ML estimates (not simulated directly)

Sc₃PtBi₅O₁₄ (space group No. 150)
functional: ML-HSE06
electronic contribution to the dielectric constant: 5.35

CaCu₃Al₂ (space group No. 65)
functional: ML-r2SCAN
ΔHf: -0.29 eV/atom

TiAu₂ (space group No. 139), one gold and one titanium atom with their lattice sites swapped, charge: 0
functional: ML-r2SCAN
antisite pair formation energy (nearby sites): 1.93 eV

Cs₂B₁₂H₁₂ (space group No. 202), Fe_Cs
functional: ML-DD-RSH-CAM
remark: further charges may be stable
E(0/−1) - E_VBM: 7.37 eV

SrTa₂O₆ (space group No. 26), V_Sr, under the most favorable growth conditions for the defect
functional: ML-r²SCAN with HSE06 band edges
remark: further charges may be stable
defect formation energy E^f for a mid-gap Fermi level: 1.12 eV

ZrSe₂O₈ (space group No. 31)
functional: ML-r2SCAN
electronic contribution to the dielectric constant: 3.09

monolayer PtTe2 on Pb(111)
functional: ML-r²SCAN+rVV10 with HSE06 band edges
remark: this method failed a lab check
Schottky barrier height for electrons: 0.62 eV

ScFe₂ on top of GaN(101̄0)
functional: ML-r²SCAN with HSE06 band edges
remark: this method failed a lab check
Schottky barrier height for electrons: 0.93 eV